Estimated by a model fitted to DFT

estimated DFT-HSE06 predicts that a pair made of a substitutional Lu impurity at the Hf site and a Mn interstitial in monoclinic HfO2 (remark: shallow levels aren't counted) has a (2+/+) thermodynamic transition level above the valence band edge of 2.21 eV.